Estimates, from a fitted model

Columns: ML-estimated band gap [electron-volts]; ML-estimated heat of formation [eV per atom]; ML-estimated coefficient of linear thermal expansion [10⁻⁶ K⁻¹]; ML-estimated volume per atom [Å³ per atom]; ML-estimated total thermal conductivity [W/(m K)]
MgK6S4: 3.1 -1.42 27.4 29.2 1.61
K0.5Cs0.5Cu3S2: 1.4 -0.61 29.7 19.34 0.62
VCl2.25Br0.75: 1.9 -1.42 24.1 23.9 1.56
BCdKO3 (P-6, hexagonal): 3.9 -2.12 14.7 13.73 2.54
Ca0.51Mn0.49GeP2: 1.1 -0.47 9.6 20.7 4.49
Fe0.4Ru0.6Sb2: 0.11 -0.13 10.5 21.1 4.85
La4ZrSe4O4: 1.3 -3.06 11.9 21.2 1.76
Li1.5Ag1.5MoClO4: 3.3 -1.64 18.3 15.21 0.83